Surrogate-model predictions

Q: What does ML-estimated HSE06 give for the nearest-neighbour pair of the K_Si substitutional defect and B occupying one Si site in β-Si3N4 (remark: shallow levels aren't counted)?
A: The E(+1/0) − E_VBM is 0.57 eV.

Task: estimate the estimated HSE06 result for yttrium substituting for zirconium beside lithium replacing a zirconium atom in monoclinic ZrO2 (P21/c) (remark: shallow levels aren't counted).
Answer: transition level for -1/-2 relative to the VBM 1.38 eV

Task: estimate the surrogate HSE06 result for the nearest-neighbour configuration of one Ag atom in place of a host Ca atom and B at a site normally held by Ca in CaF2 (Fm-3m).
Answer: association energy for Ag_Ca(0) + B_Ca(+1) → Ag_Ca–B_Ca(+1) 0.71 eV

Q: What does estimated r2SCAN give for interstitial As, q = -1 in C (diamond-cubic)?
A: The kinetic barrier to long-range diffusion is 5 eV.

Task: estimate the surrogate r2SCAN result for Sn migration by the interstitial mechanism in CdTe (F-43m) (zinc-blende, charge +2).
Answer: migration barrier 0.9 eV

Task: estimate the estimated HSE06 result for a complex of Na in place of one Hf atom and Ti on the Zr site in Hf0.5Zr0.5O2 in hafnia's polar orthorhombic form, with Hf and Zr in alternate (001) planes (remark: shallow levels aren't counted).
Answer: transition level above valence band (-3/-4) 4.44 eV

Task: estimate the ML-predicted HSE06 result for O on S's site next to interstitial Be in 2H-WS2 (P63/mmc) (remark: shallow levels aren't counted).
Answer: transition level above valence band (+1/0) 1.12 eV

Task: estimate the estimated HSE06 result for a single Fe interstitial and the As-on-O substitution side by side in quartz (SiO2) (P3221).
Answer: binding energy of the pair in charge state +2 0.53 eV